Q: What does ML-r²SCAN with HSE06 band edges give for Va_{Cu} in Li2Cu2S3O12 (Pbcn, No. 60) (in the growth regime where the defect forms most readily) (remark: further charges may be stable)?
A: The defect formation energy of the -1 charge state for EF at the valence band edge is 4.0 eV.

Task: estimate the ML-r²SCAN+rVV10 result for Au8Tl7KBr4F28 (Amm2, No. 38).
Answer: ν 0.35

Task: estimate the ML-r2SCAN result for BiMg5 (R32, No. 155).
Answer: energy of cohesion 1.8 eV per atom

Q: What does ML-r²SCAN+rVV10 give for Sr5As2O2 (P321, No. 150)?
A: The theoretical density is 4.4 g/cm³.

Task: estimate the ML-r2SCAN result for Zn4AgCa (F-43m, No. 216).
Answer: theoretical density 6.6 g/cm³

Q: What does ML-r²SCAN+rVV10 shifted to the HSE06 gap give for Cr2SrGeS4 (I222, No. 23)?
A: The estimated offset of the absorption onset above the band gap is 0.26 eV.

Q: What does ML-r2SCAN give for Ag3MgSr2As9 (P21/m, No. 11)?
A: The lowest principal unscreened plasma frequency is 0.8 eV.

Task: estimate the ML-r²SCAN and HSE06 result for Au3W3NiO15 (C2/c, No. 15).
Answer: below-bandgap Fresnel reflectance 0.14

Task: estimate the ML-r²SCAN shifted to the HSE06 gap + SOC result for IrCdTlCl6 (P312, No. 149).
Answer: absorption coefficient at 589 nm from direct transitions 0 per μm

Task: estimate the ML-r2SCAN result for NaGa2O6 (P-31m).
Answer: phonon free energy at 600 K -49 meV atom⁻¹

Q: What does ML-r²SCAN + SOC give for Cd2CaCs3Br9 (P-3m1, No. 164)?
A: The spin-splitting parameter α of the conduction band is 0.000 eV Å.

Q: What does ML-r²SCAN+rVV10 give for Bi2Te3 (P21/m, No. 11)?
A: The estimated V(∂Eg^dir/∂V) is 1.8 eV.